Machine-learning estimates, not calculations

With ML-estimated r2SCAN+rVV10, we obtain for the C2/m Nb6C5(021)/P-3m1 Ac2O3(0001) interface (remark: this method failed a lab check: work of separation) a work of separation of 1.7 J/m².

Calculations on the P63/mmc Mg(0001)/Immm Rb2PtS2(001) interface with ML-estimated r2SCAN+rVV10 (remark: this method failed a lab check: work of separation) yield a work of separation of 0.3 J/m².

With ML-estimated r2SCAN+rVV10, we obtain for the Im-3m V(110)/Pnnm CaCl2(110) interface (remark: this method failed a lab check: work of separation) a work of separation of 0.8 J/m².

With ML-estimated r2SCAN+rVV10, we obtain for the P4/mmm FePd(101)/P63/mmc Ta2AlC(0001) interface a work of separation of 4.9 J/m².

Calculations on Fd-3m Bi2Ir2O7(100) on Fm-3m Au(100) with ML-estimated r2SCAN+rVV10 yield a work of separation of 1.1 J/m².

With ML-estimated r2SCAN+rVV10, we obtain for the Fm-3m BaF2(110)/Fddd Sc2Se3(001) interface a work of separation of 1 J/m².

Calculations on the I4/mcm W2B(211)/P-3m1 Ag2F(10-10) interface with ML-estimated r2SCAN+rVV10 yield a work of separation of 2.4 J/m².

With ML-estimated r2SCAN+rVV10, we obtain for R-3m LaCuO2(01-12) on P42/mnm MgH2(110) a work of separation of 1 J/m².

With ML-estimated r2SCAN+rVV10, we obtain for Pm-3m Ni3Si(110) on Fd-3m ZnAl2S4(100) (remark: this method failed a lab check: work of separation) a work of separation of 1.8 J/m².

With ML-estimated r2SCAN+rVV10, we obtain for TiO2(110) (rutile structure) with a La(111) overlayer (remark: this method failed a lab check: a work of adhesion's change between two substrates) a work of separation of 2.7 J/m².

Calculations on the P6/mmm AlB2(0001)/R-3c Ga2O3(01-12) interface with ML-estimated r2SCAN+rVV10 (remark: this method failed a lab check: work of separation) yield a work of separation of 2.3 J/m².

With ML-estimated r2SCAN+rVV10, we obtain for the P4/mbm YB4(100)/R-3m KNdS2(0001) interface (remark: this method failed a lab check: work of separation) a work of separation of 1.1 J/m².

Calculations on the Fm-3m DyH2(110)/Pnma Sr2Sn(100) interface with ML-estimated r2SCAN+rVV10 (remark: this method failed a lab check: work of separation) yield a work of separation of 0.9 J/m².

With ML-estimated r2SCAN+rVV10, we obtain for the P63/mmc Ti2AlC(0001)/Fm-3m K2S(110) interface (remark: this method failed a lab check: work of separation) a work of separation of 1.2 J/m².

With ML-estimated r2SCAN+rVV10, we obtain for P-3m1 Tm2O2S(0001) on F-43m ZnS(111)B a work of separation of 0.6 J/m².

With ML-estimated r2SCAN+rVV10, we obtain for the P6/mmm ScB2(11-20)/P42/nmc ZrO2(100) interface (remark: this method failed a lab check: work of separation) a work of separation of 3 J/m².

Calculations on the Fm-3m Rh(100)/Pm-3m PrMg(110) interface with ML-estimated r2SCAN+rVV10 yield a work of separation of 4.2 J/m².

Calculations on Pm-3n Nb3Au(111) on R-3m Sb(0001) with ML-estimated r2SCAN+rVV10 yield a work of separation of 2.4 J/m².

Calculations on Pm-3m LaCd(111) on Fm-3m ScSe(100) with ML-estimated r2SCAN+rVV10 yield a work of separation of 1.1 J/m².

Calculations on the P63/mmc Ho(10-10)/Cmcm NiB(010) interface with ML-estimated r2SCAN+rVV10 yield a work of separation of 3.4 J/m².

Calculations on the F-43m NiMnSb(100)/P-62m TaN(10-10) interface with ML-estimated r2SCAN+rVV10 yield a work of separation of 3.4 J/m².

With ML-estimated r2SCAN+rVV10, we obtain for the P63/mmc Tm(0001)/P63/mmc ZrNi3(10-10) interface a work of separation of 3.9 J/m².

Calculations on LiNbO3(11−20) (lithium niobate structure) with a Nb(110) overlayer with ML-estimated r2SCAN+rVV10 (remark: this method failed a lab check: a work of adhesion's change between two substrates) yield a work of separation of 2.5 J/m².

Calculations on the Fm-3m YB12(111)/Pm-3m PrHg(111) interface with ML-estimated r2SCAN+rVV10 yield a work of separation of 3.4 J/m².